Estimates, from a fitted model

Columns: ML-estimated band gap [eV]; ML-estimated volume modulus [GPa]; ML-estimated enthalpy of formation [eV/atom]; ML-estimated volume per atom [Å³ per atom]; ML-estimated Debye temperature θ_D [K]
Sr2As0.67Sb1.33S5: 1.79 35.5 -1.23 26 240
BaTi2ZnO6 (R-3): 3.39 116 -3.04 12.3 440
Cu0.89Fe0.11O: 1.69 144 -0.87 10.8 370
BaTl2Te2: 1.29 24.5 -0.93 37 120
GdZrSbO5: 3.39 111 -3.03 14.1 390
Sn0.98Ge0.02S: 1.13 34.5 -0.52 24 220
TaCu3O4: 1.88 107 -1.58 12.3 280
Ge4Nb2O9: 2.42 40.7 -2.03 14.6 320